# Properties predicted by machine learning for materials that may not exist (not first-principles results)

Compound & Functional & Remark & Result \\
\hline
P63mc CdS(10-10) on P63/mmc Ru(10-10), fit 3 & ML-r2SCAN+rVV10 & this method failed a lab check & work of interfacial separation 2.27 J/m2 \\
NiMnSb (110) contact on Ge (100) & ML-r2SCAN+rVV10 with HSE06 band edges & this method failed a lab check & n-type SBH 0.65 eV \\